Approximate values from a learned model for real and hypothetical materials:

With ML-DFT (r2SCAN), we obtain for SrCaAuZn (Amm2, no. 38) an imaginary permittivity ε″ at 633 nm of 7.6. Calculations on MgCu4Sn (C2/m, no. 12) with ML-DFT (r2SCAN) yield an imaginary permittivity ε″ at 633 nm of 19.0.